{"compound": "BiCoO4", "space_group": "Iba2, no. 45", "method": "ML-HSE06", "estimated VBM–CBM gap [eV]": 1.07}